| Compound | Method | Result |
|---|---|---|
| interface between CuAu(101) and La2O3(0001) | ML-r2SCAN+rVV10 with HSE06 band edges | ΦBn 2.65 eV |
| a-Ga6Si21Se73 (at.%) | an ML model of a learned potential | mass density ρm 3.48 g/cm^3 |